Estimates, from a fitted model

ML-estimated lattice thermal conductivity [W/m·K]
Pt0.995Ir0.005As2, 19.6
GeMn2Ti, 9.9
Fe4Pr0.27Sb12Tm0.63, 1.11
Ho2Pt2InBi, 2.41
Ba0.784Ca0.196Fe4Sb12.08, 1.74
ErPdSb, 4.98
ordered Ga0.2Al0.8Sb, 23.3
Eu0.96Ru0.01Fe3.99Sb11.94, 1.66
AgCs2Sb, 0.51
Sr3Lu4MnS3O6, 2.87
Cr5Sb3Si (P6_3/mcm), 2.77
NiPbTa, 3.82
BeSnAs2 (I-42d), 16.8
CrAgTe2, 0.51
K0.04Tl1.96GeSe3, 0.356
ReTeSe, 10.1